LuRhSe (space group P213), (110) surface | ML-r2SCAN | surface energy per unit area 1.05 J/m2
Ir(001) on top of AlF3(01−12) | ML-r²SCAN+rVV10 (remark: this method failed a lab check) | interface separation energy 0.46 J/m2
monoclinic Hf1 N4 Sc5 (space group No. 12) | ML-r2SCAN | shear modulus of elasticity 107 GPa
Pb0.5Sr0.5TiO3/KNbO3 heterostructure, coherently strained to (001)-oriented AgTaO3 | an ML model of a dielectric-dependent hybrid + SOC (remark: this method failed a lab check) | Ec(second layer) - Ec(first layer) -0.69 eV
Cs4MgBi2 (space group Pbca) | ML-r2SCAN (remark: without LO-TO splitting) | ω_max(Γ) 291 cm^-1
PdGe3O7 (space group P21/m), (001) surface | ML-r2SCAN | ionization potential (IP) 6.55 eV
amorphous Mg58Ni42 oxynitride with 82% N | ML-r²SCAN+rVV10 (remark: a learned potential made the glass) | formation energy -0.66 eV/atom
trigonal Co1 F6 Hg1 Mg1 (space group No. 163) | ML-r²SCAN+U | conduction-band effective mass 0.57 m₀
Ca2In2O5/GaP stack | ML-r²SCAN with hybrid band edges (remark: a learned potential made the glass; this method failed a lab check) | conduction band offset (barrier for electrons) -0.74 eV
GePt2 bilayer | ML-r²SCAN+rVV10 (remark: this method failed a lab check) | separation energy per unit area 0.506 J/m2
rhombohedral Sr1 Te2 Tl2 (space group No. 166) | ML-HSE06+D3 | predicted band gap 1.41 eV
Tb0.7P0.3O1.8/ML MoS2 stack | ML-r²SCAN with hybrid band edges (remark: a learned potential made the glass; this method failed a lab check; 4f levels left out) | conduction band offset (barrier for electrons) 3.49 eV
cubic B6 Fe21 Nb2 (space group No. 225) | ML-r2SCAN | intrinsic resistivity at 300 K 59 μΩ cm
triclinic Gd3 La1 O14 W2 (space group No. 1) | ML-r²SCAN+rVV10 | conduction-band effective mass 6.4 m₀
monoclinic In2 Mg3 Sn4 (space group No. 12), (20-1) slab | ML-r2SCAN | work function φ 3.99 eV
hexagonal Ag (space group No. 194), Mn at infinite dilution | ML-r2SCAN | enthalpy of solution from the pure element 0.23 eV
cubic C1 Ti1 (space group No. 225) | ML-r2SCAN (remark: without LO-TO splitting) | ω_max(Γ) 516 cm^-1
ScGe3N5 (space group P-1), interstitial Sc | ML-HSE06 (remark: further charges may be stable) | (+/0) CTL above the VBM 3.18 eV
Mg10(PO4)6Te (space group P-3) | ML-r2SCAN (remark: without LO-TO splitting) | ω_max(Γ) 1161 cm^-1
monoclinic Fe2 Ge4 Ra3 S14 (space group No. 5) | ML-HSE06 | ion-clamped dielectric constant 5.12
orthorhombic As2 Cd2 Ga1 Na3 Te2 (space group No. 72) | ML-HSE06 | predicted band gap 1.47 eV
CaZnGa2 (space group Cmcm) | ML-r2SCAN | B0 59 GPa
a-Sn4Ge36Te60 (at.%) | ML-r2SCAN (remark: a learned potential made the glass) | static dielectric constant 32.9
a-Zr59As3Te38 (at.%) | ML-r²SCAN+rVV10 (remark: a learned potential made the glass) | formation energy -0.68 eV/atom
fluorine in aluminum at 400 K | ML-r2SCAN | grain boundary segregation free energy -0.79 eV
orthorhombic Mn3 Pd1 (space group No. 59), (001) slab | ML-RPBE | RPBE ΔE_ads(*H) -0.39 eV
amorphous In0.7Hf0.3O1N0.43 on 4H-SiC | ML-r²SCAN with hybrid band edges (remark: a learned potential made the glass; this method failed a lab check) | conduction band offset (barrier for electrons) -1.78 eV
orthorhombic Hf1 S3 Sr1 (space group No. 26), interstitial Sr | an ML model of the study of a defect (r²SCAN+rVV10, against HSE06's band edges) (remark: further charges may be stable) | E_f(defect) at EF = (EV + EC)/2 for the most favorable chemical potentials 1.41 eV
trigonal F6 Ga1 Pd1 Tl1 (space group No. 149) | ML-r2SCAN (remark: without LO-TO splitting) | ω_max(Γ) 516 cm^-1
orthorhombic Mg1 Rh1 Sc1 (space group No. 69) | ML-r2SCAN | plasma frequency 3.49 eV
orthorhombic Ca3 Ga8 Ge3 (space group No. 71), (130) slab | ML-r2SCAN | surface energy per unit area 0.67 J/m2
a-In17Te70Se13 (at.%) | ML-r²SCAN+rVV10 (remark: a learned potential made the glass) | Young's modulus 21.8 GPa